| formula | symmetry | system | method | remark | result |
|---|---|---|---|---|---|
| AgCd2InSe4 | I-42m | F on Se's site | ML-hybrid DFT (HSE06) | further charges may be stable | E(+/0) - E$_{VBM}$ 1.21 eV |
| amorphous Sr55La38Ba7 oxide | - | - | ML-r2SCAN with HSE06's shift | a learned potential made the glass; this method failed a lab check | estimated Tauc gap energy E$_T$ 4.11 eV |
| CsHS$_2$O$_7$ | P2$_1$/c | Va$_{Cs}^{0}$ center, at the Cs-rich extreme | ML-DFT (r2SCAN) | - | ΔE$_f$ 6.69 eV |
| TiAlSbO$_6$ | Cm | - | ML-r2SCAN+U | - | shear elastic modulus 111 GPa |
| anti-Ruddlesden-Popper Ca$_4$P$_2$O (101) contacted by fcc Au (111) | - | - | ML-r2SCAN+rVV10 with HSE06 band edges | this method failed a lab check | E$_c$ − E$_F$ at the interface 1.15 eV |
| BaLaAuSeS2 | Cmcm | Y on La's site, in the growth that favours it most | ML-r2SCAN+rVV10 with HSE06 band edges | further charges may be stable | formation energy with the Fermi level at midgap 0.20 eV |
| (100) FeMn$_{23}$O$_{32}$ surface | P$\bar{1}$ | - | ML-r2SCAN+U+rVV10 | - | surface energy γ 1.21 J/m^2 |
| ZnMgSrF$_6$ | P$\bar{3}$1c | S$_{F}$ center | ML-hybrid DFT (HSE06) | further charges may be stable | E(0/-) - E$_{VBM}$ 4.23 eV |
| (10$\bar{1}$3) ErSb$_2$Ga surface | P6$_3$/mmc | - | ML-RPBE | - | E$_{ad}$ of O using RPBE -0.99 eV |
| amorphous Si-H-N-C (11 at.% H, 7 at.% N and 3 at.% C, balance Si, 2.010 g/cm3) | - | - | ML-DFT (r2SCAN) | a learned potential made the glass | ε(0) 13.8 |
| junction between In$_x$Ga$_{1-x}$N (x = 0.25) and Al$_x$Ga$_{1-x}$N (x = 0.3125), coherently strained to (10$\bar{1}$0)-oriented GaN | - | - | ML-HSE06 + SOC | this method failed a lab check | E$_c$(Al$_{0.3125}$Ga$_{0.6875}$N) - E$_c$(In$_{0.25}$Ga$_{0.75}$N) 0.91 eV |
| ordered Zn$_{0.25}$Cd$_{0.25}$Hg$_{0.5}$Se | I$\bar{4}$2d | H$_{i}$ center | an ML model of the study of a defect (r2SCAN, against HSE06's band edges, with one trapped carrier's self-interaction removed) | further charges may be stable | defect formation energy (DFE) with E$_F$ at the center of the band gap, under defect-favoring growth conditions 0.92 eV |
| a-Si$_{0.8}$Tm$_{0.2}$O$_{1.9}$/In$_2$AsP gate stack | - | - | ML-r2SCAN with hybrid band edges | a learned potential made the glass; this method failed a lab check; 4f levels left out | conduction band offset (barrier for electrons) 4.34 eV |
| Mg2Ge | Fm-3m | neutral Ge vacancy, Ge-rich | ML-DFT (r2SCAN) | - | ΔE$_f$ 3.23 eV |
| Ca$_2$Ge$_3$O$_8$ | P2$_1$/c | - | ML-r2SCAN+rVV10 | - | shear elastic modulus 42.2 GPa |
| C$_9$H$_{18}$B$_{10}$ | Pna2$_1$ | - | ML-hybrid DFT (HSE06) | - | estimated band-gap energy 4.95 eV |